- Ag2ZrBr6 in R-3: ML-r2SCAN+rVV10 me* 1.97 m_0
- film of hexagonal Ru2B3(10-10) on cubic LaTe(100), lattice match 2: ML-r2SCAN+rVV10 (remark: this method failed a lab check) work of separation (WoS) 2.24 J/m²